ML estimates (not calculations)

At the ML-r2SCAN meta-GGA level, a-Hf0.53Ba0.33La0.14O0.885N0.477 (remark: a learned potential made the glass) shows a static relative permittivity of 18.3.
According to ML-HSE06 hybrid DFT, a (001)-oriented surface of Ba5CaSi21P38 (Pm) (from the bulk band edges) has an IP of 4.93 eV.
According to ML-r2SCAN meta-GGA, the neutral point defect v_{Bi} in Ca5CuInBi (Fmmm) (Bi-rich) has a ΔEf of 3.32 eV.
According to ML-r²SCAN+rVV10 with HSE06 band edges, the hexagonal Hf(0001)/hexagonal CaP(10-10) interface (remark: this method failed a lab check) has an n-type Schottky barrier of 0.14 eV.